# Estimates from a network trained on simulations for real and hypothetical materials (not calculations)

Hf3MnSb2 (space group Immm) by ML-r2SCAN -> modulus of rigidity 48.3 GPa
Sr3Y4S8 (space group C2/m) by ML-r2SCAN -> modulus of rigidity 42.9 GPa